Estimates, from a fitted model

# ML-estimated band gap [electron volts]
GaAgSi₃S₈: 3.3
NaIn₀.₇Yb₀.₃P₂S₆: 2.1
KSmS₁.₄₅Se₀.₅₅: 3.3
AlTl₂GaSe₄: 1.7
EuAg₂AsSe₄: 1.3
YSbO₄: 4.3
Cu₆PClSe₅: 1.7
Tl₂RuCl₆: 1.6
K₂ScCuF₇: 4.1
AuCl14Rb3Sn4: 3.1
SrAlBO₃F₂: 7.8
Sr₂.₇₅Ba₀.₂₅V₂O₈: 3.7
Ge₀.₄Si₁.₆Te₃: 1.2
AsPFe: 0.22
Y₀.₁Mo₀.₉S₃: 1.6
Cr₁.₆In₀.₄O₃: 2.8